Approximate values from a learned model for materials that may not exist (not simulated directly)

Within ML-r2SCAN meta-GGA, SiTeO4 (C2/m, monoclinic) is found to have a bulk modulus of 57 GPa. Within ML-r2SCAN meta-GGA, HoCrB4 (holmium chromium boride) (Pbam, orthorhombic) is found to have a bulk modulus of 212 GPa. Within ML-r2SCAN meta-GGA, HfIr2 (P6/mmm) is found to have a bulk modulus of 264 GPa. Within ML-r2SCAN+rVV10, LiZnAsSe3 (Pmn21) is found to have a bulk modulus of 32 GPa. Sr2PuO4 (strontium plutonium oxide) (Pbam, orthorhombic) was studied in ML-r2SCAN meta-GGA, where its bulk modulus equals 106 GPa. C6H10MnN8O (P1, triclinic) was studied in ML-r2SCAN+rVV10, where its bulk modulus equals 18 GPa. Within ML-r2SCAN+rVV10, germanium monoxide (GeO) (Ibam, orthorhombic) is found to have a bulk modulus of 32 GPa. (NO2)Cr2(AsO4)F6 (I4_1md, tetragonal) was studied in ML-r2SCAN meta-GGA, where its bulk modulus equals 30 GPa.